Estimates for ideal, clean interfaces

| Crystal | Method | Remark | Separation work [J m-2] |
|---|---|---|---|
| P6/mmm LaCu2(10-11) on I4/mmm In(101) | ML-predicted r²SCAN+rVV10 | - | 1.91 |
| MgCu<sub>2</sub>(111)/WSi<sub>2</sub>(101) interface | ML-predicted r²SCAN+rVV10 | - | 3.32 |
| ZrMo<sub>2</sub>O<sub>8</sub>(20-1)/ZrSe<sub>2</sub>(0001) interface | ML-predicted r²SCAN+rVV10 | - | 0.21 |
| Pm-3m MgPd(100) on P4/mmm SrNb4O6(001) | ML-predicted r²SCAN+rVV10 | - | 1.42 |
| TiAl(001)/HfTe<sub>2</sub>(0001) interface | ML-predicted r²SCAN+rVV10 | - | 1.81 |
| tetragonal HfO<sub>2</sub>(101)/Cu<sub>3</sub>AsS<sub>4</sub>(010) interface | ML-predicted r²SCAN+rVV10 | - | 0.75 |
| P42/n Hf3Ge(100) on Pm-3m K3OI(110) | ML-predicted r²SCAN+rVV10 | this method failed a lab check: work of separation | 0.94 |
| LaPb<sub>3</sub>(100)/LiNbO<sub>2</sub>(0001) interface | ML-predicted r²SCAN+rVV10 | this method failed a lab check: work of separation | 0.76 |